# Values estimated by a neural network (not first-principles results)

P$\bar{3}$m1 CaI$_{2}$(0001)/P6/mmm SrPd$_{5}$(0001) stack by ML-r²SCAN+rVV10 (remark: this method failed a lab check) → work of separation 0.77 J/m2
Pm$\bar{3}$m YB$_{6}$(111)/R$\bar{3}$m GeSb$_{2}$Te$_{4}$(0001) stack by ML-r²SCAN+rVV10 (remark: this method failed a lab check) → work of separation 0.42 J/m2
I4/mmm In(001)/Pa$\bar{3}$ RuS$_{2}$(100) stack by ML-r²SCAN+rVV10 (remark: this method failed a lab check) → work of separation 1.24 J/m2
Fm-3m LaS(100) on Pnma NiSi(001) by ML-r²SCAN+rVV10 (remark: this method failed a lab check) → work of separation 1.92 J/m2
Ccce AuSn4(001) on P6/mmm SrPd5(0001) by ML-r²SCAN+rVV10 (remark: this method failed a lab check) → work of separation 2.97 J/m2
Fm$\bar{3}$m ScS(100)/C2/c Ba$_{2}$ZnO$_{3}$(001) stack by ML-r²SCAN+rVV10 (remark: this method failed a lab check) → work of separation 0.97 J/m2
Fm$\bar{3}$m NaCl(110)/P2$_{1}$2$_{1}$2$_{1}$ Ag$_{2}$GeO$_{3}$(001) stack by ML-r²SCAN+rVV10 (remark: this method failed a lab check) → work of separation 0.86 J/m2
P-4m2 HgCdTe2(100) [zincblende (110)] on Fdd2 Sr3P4(010) by ML-r²SCAN+rVV10 (remark: this method failed a lab check) → work of separation 0.69 J/m2
Fd$\bar{3}$m LuIr$_{2}$(100)/P$\bar{4}$m2 Si$_{3}$Ge(210) [diamond structure (310)] stack by ML-r²SCAN+rVV10 (remark: this method failed a lab check) → work of separation 3.86 J/m2
P$\bar{6}$m2 MoP(0001)/F$\bar{4}$3m GaAs(110) stack by ML-r²SCAN+rVV10 (remark: this method failed a lab check) → work of separation 3.04 J/m2
F$\bar{4}$3m CdTe(100)/P6$_{3}$/mmc Ho(0001) stack by ML-r²SCAN+rVV10 (remark: this method failed a lab check) → work of separation 2.10 J/m2
R$\bar{3}$ ZnTiO$_{3}$(10$\bar{1}$4)/P6$_{3}$/mmc MoSe$_{2}$(0001) stack, fit 2 by ML-r²SCAN+rVV10 (remark: this method failed a lab check) → work of separation 0.37 J/m2
Pnma CaSnO$_{3}$(001)/Fm$\bar{3}$m SnF$_{3}$(110) stack by ML-r²SCAN+rVV10 (remark: this method failed a lab check) → work of separation 1.38 J/m2
Im$\bar{3}$m Na(100)/P6/mmm ThNi$_{2}$(10$\bar{1}$0) stack by ML-r²SCAN+rVV10 (remark: this method failed a lab check) → work of separation 1.65 J/m2
P2$_{1}$ Te$_{2}$O$_{5}$(100)/F$\bar{4}$3m SiC(110) stack, fit 3 by ML-r²SCAN+rVV10 (remark: this method failed a lab check) → work of separation 2.96 J/m2
Immm RbO(011)/P4$_{2}$/mnm MoO$_{2}$(100) stack by ML-r²SCAN+rVV10 (remark: this method failed a lab check) → work of separation 0.64 J/m2